* monoclinic HfS3 (001)/cubic ZnSe (110) heterojunction: ML-r2SCAN+rVV10 with HSE06 band edges valence band offset of HfS3 with respect to ZnSe -0.58 eV